Rough figures, taken from calculations and perturbed at random

Q: What does approximate HSE06 give for a Cl atom occupying an O site paired with a V_O vacancy in Cu2O (space group Pn-3m)?
A: The thermodynamic charge transition level (+1/0) from the valence band is 1.2 eV.

Q: What does approximate HSE06 give for the 1NN complex of S on the N sublattice with a single Al vacancy in w-AlN (remark: S_N–v_Al can rearrange into a lower defect)?
A: The ε(-1/-2) − E_V is 2.15 eV.

Task: estimate the approximate HSE06 result for Cu at a Zn site in B4 ZnO (remark: at or just beyond a band edge in HSE06).
Answer: location of ε(0/-1) above the valence band edge 2.44 eV

Q: What does approximate HSE06 give for the Sr_Hf-H_i pair in monoclinic HfO2 (space group P21/c)?
A: The E(-1/-3) − E_VBM is 4.15 eV.